Rough figures, taken from calculations and perturbed at random

According to approximate HSE, a C atom occupying an O lattice site next to a Zr atom occupying a Hf lattice site in monoclinic HfO2 in #14 has a binding energy (positive if they attract) (C_O(-2) + Zr_Hf(0) → C_O–Zr_Hf(-2)) of 0.17 eV.
At the approximate HSE level, a Ca atom occupying an Al lattice site next to an O vacancy in alpha-Al2O3 in #167 shows a binding energy (positive if they attract) (Fermi level at mid-gap) of 1.49 eV.
At the approximate HSE level, a Cl interstitial in diamond cubic Si in #227 shows a transition level below conduction band (+1/0) of -0.39 eV.
According to approximate HSE, an Al atom occupying a Ge lattice site next to a Si atom occupying a Ge lattice site in alpha-quartz GeO2 in #152 has a transition level below conduction band (+1/0) of 5.5 eV.
According to approximate HSE, Zn on Ga's site next to interstitial Ga in beta-Ga2O3 in C2/m has a binding energy (positive if they attract) (Zn_Ga(-1) + Ga_i(+3) → Zn_Ga–Ga_i(+2)) of 2.37 eV.
According to approximate HSE, Al on Y's site next to Ge on Y's site in cubic Y2O3 in Ia-3 has a transition level above valence band (+1/-1) of 3.69 eV.
According to approximate HSE, C on Si's site next to a vacancy of Si in β-Si3N4 in P63/m (remark: the host may rearrange around C_Si–v_Si(-1); C_Si–v_Si can rearrange into a lower defect; v_Si can rearrange into a lower defect) has a binding energy (positive if they attract) (C_Si(0) + v_Si(-1) → C_Si–v_Si(-1)) of 2.3 eV.
According to approximate HSE, B on C's site next to a vacancy of C in 3C-SiC in F-43m has a transition level above valence band (0/-1) of 2.18 eV.
At the approximate HSE level, a F atom occupying an O lattice site next to a Ti vacancy in anatase (O2Ti) (remark: the host may rearrange around F_O–v_Ti(0); the host may rearrange around v_Ti(0)) shows a binding energy (positive if they attract) (between neutral defects) of 1.79 eV.
According to approximate r²SCAN, B migration by the interstitial mechanism in CoSi2 in Fm-3m (fluorite-type) (remark: The final single points moved r2SCAN's barrier by -0.30 eV, so it depends on the k-points, or on which electronic state a run finds; In r2SCAN a form with the displaced host atom further from the guest, or the host further rearranged, lies up to 0.7 eV below the lowest compact form) has a migration barrier (in all three dimensions) of 1.91 eV.
According to approximate r²SCAN, the La–vacancy pair moving on the B sublattice in zinc-blende BN in #216 (3- charge state) has a migration barrier (in all three dimensions) of 4.74 eV.
According to approximate HSE, a Hf atom occupying an Al lattice site next to a Mg atom occupying an Al lattice site in wurtzite AlN in #186 has a binding energy (positive if they attract) (Fermi level at mid-gap) of 0.78 eV.
According to approximate HSE, a N atom occupying an O lattice site next to a N atom occupying an O lattice site in O4SiZr in #141 has a binding energy (positive if they attract) (N_O(0) + N_O(0) → N_O–N_O(0)) of 1.17 eV.
At the approximate r²SCAN level, migration of the In interstitial in garnet Al5O12Y3 in #230 (3+ charge state) shows a migration barrier (in all three dimensions) of 1.38 eV.
According to approximate HSE, Ga on In's site next to Ga on In's site in bixbyite In2O3 in Ia-3 has a transition level below conduction band (+1/0) of 2.17 eV.
At the approximate HSE level, Ga on As's site next to In on Ga's site in zinc-blende GaAs in F-43m shows a transition level above valence band (+1/0) of 0.1 eV.
At the approximate HSE level, S migration by the vacancy mechanism in InP in F-43m (zinc-blende, on P's site, paired with a vacancy of P, charge +2) (remark: The guest and the vacancy have formal charges of one sign, so they may repel, and be kept together only by the definition) shows a migration barrier (in all three dimensions) of 2.18 eV.
At the approximate HSE level, a Fe atom occupying a Ga lattice site next to a Li atom occupying a Ga lattice site in alpha-GaN shows a transition level above valence band (0/-1) of 0.7 eV.
At the approximate HSE level, Hf on Zr's site next to Mg on Zr's site in monoclinic ZrO2 in P21/c shows a binding energy (positive if they attract) (between neutral defects) of -0.3 eV.
At the approximate HSE level, a N atom occupying an O lattice site next to a Si atom occupying an Al lattice site in rhombohedral AlLaO3 shows a transition level below conduction band (+1/0) of 3.87 eV.
According to approximate HSE, a Ge atom occupying a Si lattice site next to a Si vacancy in quartz (O2Si) in #154 (remark: a lower state of Ge_Si–v_Si(+1) may be missing; Ge_Si–v_Si can rearrange into a lower defect) has a binding energy (positive if they attract) (Ge_Si(0) + v_Si(0) + h⁺ → Ge_Si–v_Si(+1)) of 1.63 eV.
At the approximate HSE level, a F atom occupying a S lattice site next to a Se atom occupying a S lattice site in 2H-MoS2 in #194 (remark: F_S–Se_S(-1) has its parts in two layers) shows a binding energy (positive if they attract) (F_S(-1) + Se_S(0) → F_S–Se_S(-1)) of -0.09 eV.
At the approximate HSE level, migration of the N interstitial in zinc-blende GaSb in #216 (1- charge state) (remark: r2SCAN's barrier changed by -0.35 eV from the smaller supercell to the larger, so it may not be converged in the cell's size; The final single points moved r2SCAN's barrier by +0.31 eV, so it depends on the k-points, or on which electronic state a run finds) shows a migration barrier (in all three dimensions) of 1.41 eV.
According to approximate HSE, In on Zn's site next to interstitial H in zinc-blende ZnSe in F-43m has a binding energy (positive if they attract) (between neutral defects) of 2.11 eV.